Output of a DFT surrogate for possibly hypothetical materials

Compound	Method	Remark	ΔE$_{form}$ [eV/atom]
a-W$_{35}$Ta$_{30}$N$_{19}$Co$_{16}$	ML-r2SCAN	a learned potential made the glass	-0.06